Machine-learning estimates (not first-principles results):

With ML-r2SCAN+rVV10 with HSE06 band edges, we obtain for I23 Bi12GeO20(110) on I-42d CuGaSe2(110) a VBO (Bi₁₂GeO₂₀ relative to CuGaSe₂) of -1.75 eV.

Calculations on the (100) facet of Li₃Cu₄CoO₈ (space group No. 12) with ML-r²SCAN yield a surface energy γ of 0.60 J m-2.

Calculations on the (001) facet of Hf₂GaSi₃ (space group No. 51) with ML-r²SCAN yield a surface energy γ of 1.52 J m-2.

Calculations on In0.5625Ga0.4375As/MgSe on InP(110) with ML-HSE06 with spin–orbit coupling (remark: this method failed a lab check) yield a CBO (MgSe relative to In₀.₅₆₂₅Ga₀.₄₃₇₅As) of 1.04 eV.

With ML-r²SCAN, we obtain for amorphous Si41Y24Ta25Ti10 oxide (remark: a learned potential made the glass) an estimated bandgap energy with band tails included of 3.51 eV.

Calculations on Ba₅Nb₄O₁₅ (space group No. 114) with ML-HSE06 yield an ε_inf of 4.31.

Calculations on a-Ge₅Si₅₁H₄₄ (at.%, 2.000 g/cc) with ML-r2SCAN+rVV10 (remark: a learned potential made the glass) yield a Young's modulus of elasticity of 66 GPa.

Calculations on the (112̄2) facet of ordered Zn₀.₆₂₅Hg₀.₃₇₅ (space group No. 193) with ML-r²SCAN yield a work function of 4.24 eV.

Calculations on Mg migration by the interstitial mechanism in MgBaO2 (space group P-4m2) (charge: 2, path: the easiest) with ML-HSE06 on a learned potential's paths yield a migration energy barrier of 0.92 eV.

With ML-r2SCAN+rVV10, we obtain for the (010) facet of Ba₆PtSn₂ (space group No. 71) a surface energy γ of 0.46 J m-2.

Calculations on the rhombohedral strontium cyanamide (112̄0)/monoclinic SrBi₂O₄(100) heterojunction with ML-r2SCAN+rVV10 with HSE06 band edges yield a VBO (SrCN₂ relative to SrBi₂O₄) of 0.74 eV.

Calculations on Nb3Ni6Pd2 (space group Im-3m) with ML-r²SCAN yield a shear modulus of elasticity of 86 GPa.

With ML-r²SCAN, we obtain for a trinickel boride/gallium phosphide (110) Schottky contact an energy per unit interface area of 0.84 J m-2.

With ML-r2SCANh, we obtain for Y₆MnWN₉ (space group No. 71) (remark: without LO-TO splitting) a highest optical phonon frequency at Γ of 744 cm^-1.

With ML-r²SCAN, we obtain for La8MgAlIn (space group R32) a shear modulus of elasticity of 16.7 GPa.

With ML-r2SCAN+U, we obtain for Ba2MgCoCu2F12 (space group C2) a hole effective mass of 32.0 m_e.